Surrogate-model predictions

crystal, symmetry, system, method, binding energy Eb for Fᵢ¹⁻ + Naᵢ¹⁺ ⇌ (Fᵢ-Naᵢ)⁰ (positive = bound) [eV]
diamond cubic Si, Fd-3m, interstitial F next to interstitial Na, ML-HSE06, 0.82